None of the values below was calculated or measured; each is a machine-learned estimate of what the named method would yield. Some random noise has been added.

The table lists the estimated HSE06 pair binding strength (energy by which the neutral pair lies below its separate neutral constituents) for Pt on the Ge sublattice and a single Ta interstitial in adjacent positions in the SiGe, ordered as zinc blende (the real alloy is random) lattice as 1.6 eV.
In estimated HSE06, the neutral binding energy (referenced to the two isolated neutral defects, positive if pairing is favoured) associated with the Sc_Si substitutional defect and one Ta atom in an interstitial position side by side in SiGe (F-43m) is 2.1 eV.
This section concerns a complex of one vacancy and four B on adjoining lattice sites in Ge with an interstitial Nb atom attached (remark: all defects neutral), whose binding energy of the added interstitial in estimated HSE06 is 4.6 eV.
As for N substituting for Ge directly beside W at an interstitial site in SiGe, ordered as zinc blende (the real alloy is random), the binding energy (energy released when two neutral defects form a neutral pair) with estimated HSE06 comes out at about 2.59 eV.
Modelling substitutional Al on the Si site immediately neighbouring one Mo atom in an interstitial position in silicon with estimated HSE06, one finds that the association energy (energy released on pairing, with all species neutral) is 1.66 eV.
The estimated HSE06 functional places the binding energy of the added interstitial for an interstitial W atom bound to the dopant-decorated vacancy Sn4V in Si (remark: all defects neutral) at about 1.6 eV.
